# Machine-learning estimates for real and hypothetical materials

crystal & symmetry & method & E$_{f}$ [eV per atom] \\
\hline
monoclinic HfTiZn$_{2}$N$_{4}$ & C2, monoclinic & ML-DFT-r2SCAN & -1.05 \\